Estimated by a model fitted to DFT

compound; symmetry; system; method; result
rutile SnO2; P42/mnm; substitutional Cl on the O sublattice paired with Mn in place of one Sn atom; estimated HSE06; stabilization energy of the pair in Cl_O(+1) + Mn_Sn(-1) → Cl_O–Mn_Sn(0) 1.04 eV
alpha-quartz SiO2; P3221; interstitial K atom directly beside the Se-on-O substitution; estimated HSE06; binding energy for E_F pinned at the conduction band's bottom 0.97 eV
cubic GaP; -; K on Ga's site next to Si on Ga's site; surrogate HSE06; E_B (neutral) 2.36 eV
zinc-blende GaAs; -; O on As's site next to P on Ga's site; ML-predicted HSE06; binding energy with the Fermi level at the valence band's top 0.03 eV
CuAu-type InGaAs2; -; O-on-As substitution next to the Li_Ga substitutional defect, an ordered alloy; surrogate HSE06; binding energy (positive if they attract) (Li_Ga(-2) + O_As(+1) → Li_Ga–O_As(-1)) 1.56 eV
4H-SiC; P63mc; Cl replacing a C atom paired with Te in place of one C atom; ML-HSE06; binding energy (positive if they attract) (Fermi level at the conduction band's bottom) 0.43 eV
cuprite Cu2O; -; La_Cu substitutional defect immediately neighbouring the Hf_Cu substitutional defect; ML-predicted HSE06; binding energy of the neutral pair 0.25 eV
crystalline InGaZnO4, with Ga and Zn ordered in rows; -; complex of lithium substituting for indium and a Si_Zn substitution; ML-HSE06; binding energy (positive if they attract) (between neutral defects) 5.56 eV
Si-I; -; Cu on Si's site next to S on Si's site; ML-predicted HSE06; binding energy of the pair in charge state -1 2.2 eV
rutile TiO2; P42/mnm; Si occupying one Ti site with one Si atom in place of a host Ti atom as its nearest neighbour; ML-predicted HSE06; pair binding energy at total charge +1 0.22 eV
HfZrO4; Pc; missing O atom next to a Li interstitial, an ordered alloy; estimated HSE06; binding energy (positive if they attract) (v_O(0) + Li_i(+1) → v_O–Li_i(+1)) 0.62 eV
alpha-Ge; -; zinc atom occupying a germanium site beside a sulfur atom occupying a germanium site; ML-HSE06; binding energy of the neutral pair 2.47 eV
wurtzite GaN; P63mc; F_i defect immediately neighbouring the Fe_i defect; ML-estimated HSE06; defect-pair binding energy for F_i(-1) + Fe_i(+1) → F_i–Fe_i(0) 0.95 eV
bixbyite In2O3; -; manganese interstitial beside titanium replacing an indium atom; estimated HSE06; binding energy (positive if they attract) (Fermi level at mid-gap) -0.49 eV
litharge-type SnO; -; complex of a Co interstitial and a Co atom at an interstitial site; ML-estimated HSE06; binding energy (positive if they attract) (between neutral defects) -0.02 eV
β-Si3N4; -; Ag_Si substitution next to a Sn_Si substitution; estimated HSE06; reaction energy gain for Ag_Si(-3) + Sn_Si(-2) → Ag_Si–Sn_Si(-5) -1.73 eV